Values estimated by a neural network for real and hypothetical materials

Task: estimate the ML-r²SCAN result for Fe2Pt3Pb2 (P-3m1).
Answer: unscreened plasma frequency 4.6 eV

Task: estimate the ML-r²SCAN result for the interface between W₃Pb and a-ZrO₂ (remark: a learned potential made the glass; this method failed a lab check).
Answer: WF_eff 4.3 eV

Task: estimate the ML-r2SCAN+rVV10 result for amorphous Zn–Hf–Al–O (16.4 at.% Zn, 16 at.% Hf, 7.6 at.% Al and 59.9 at.% O) (remark: a learned potential made the glass).
Answer: modulus of elasticity 123 GPa

Q: What does ML-r2SCAN with HSE06 band edges give for hydrogen in an interstitial position in monoclinic SrHf₂O₅ (C2/m) (at the chemical potential limit most favorable to the defect) (remark: further charges may be stable)?
A: The defect formation enthalpy with the Fermi energy at midgap is 0.5 eV.

Q: What does ML-r²SCAN give for the Pt_Si–Si_Pt double antisite in orthorhombic ZrPtSi (Pnma) (charge: 0)?
A: The E_f (close antisite pair) is 2.6 eV.

Q: What does ML-r²SCAN give for amorphous Si–K–Mg–O (24.6 at.% Si, 10.9 at.% K, 4.8 at.% Mg and 59.6 at.% O) (remark: a learned potential made the glass)?
A: The static relative permittivity is 5.8.

Task: estimate the ML-r2SCAN+rVV10 with HSE06 band edges result for Rh(111) on top of paratellurite-type TeO₂(100).
Answer: n-type barrier height 2.1 eV

Task: estimate the ML-r²SCAN result for the (001) surface plane of triclinic Si₁₅As₁₆P₂S₁₅ (P1).
Answer: VBM depth below vacuum 5.4 eV

Task: estimate the ML-r²SCAN result for monoclinic LiY₄AlZn₂ (Cm).
Answer: mean linear CTE at 300 K 13 ppm/°C

Task: estimate the ML-HSE result for hexagonal Ca₃GaN₃ (P6₃/m).
Answer: predicted energy gap 1.8 eV

Q: What does ML-r2SCAN+U give for monoclinic K₃HfV₄P₂O₁₇ (C2) (remark: without LO-TO splitting)?
A: The ω_max(Γ) is 1118 cm-1.

Task: estimate the ML-r2SCAN+U result for monoclinic Ti₃Al₃V₃RuO₂₀ (P2₁).
Answer: ΔEf -2.8 eV per atom

Task: estimate the ML-r²SCAN result for the (201) surface plane of orthorhombic Mn₃PdSi (P2₁2₁2₁).
Answer: WF 4.2 eV

Q: What does an ML model of a learned potential give for amorphous Si–Sc–Mg–O (20.1 at.% Si, 13.5 at.% Sc, 2.9 at.% Mg and 63.4 at.% O)?
A: The specific mass is 2.8 g/cm^3.

Task: estimate the ML-HSE06+SOC result for the Al₀.₄₃₇₅Ga₀.₅₆₂₅As₀.₃₇₅P₀.₆₂₅/In₀.₁₈₇₅Ga₀.₈₁₂₅As heterojunction, strained to AlAs₀.₃₇₅P₀.₆₂₅ (001) (remark: this method failed a lab check).
Answer: ΔEv (Al₀.₄₃₇₅Ga₀.₅₆₂₅As₀.₃₇₅P₀.₆₂₅ relative to In₀.₁₈₇₅Ga₀.₈₁₂₅As) -0.7 eV

Q: What does ML-HSE give for monoclinic Li₂Ba₂UO₅ (C2/m)?
A: The predicted energy gap is 1.9 eV.